Machine-learning estimates, not calculations

Task: estimate the ML-HSE06 result for Y in place of one Al atom beside C at an O site in theta-Al2O3.
Answer: reaction energy gain for C_O(-1) + Y_Al(0) → C_O–Y_Al(-1) 0 eV